Output of a DFT surrogate:

## V3CP (space group Cmcm), (100) surface
ML-r2SCAN results
workfunction: 3.9 eV

## TmHf6Te6As (space group P1), (012) surface
ML-r2SCAN results
workfunction: 3.7 eV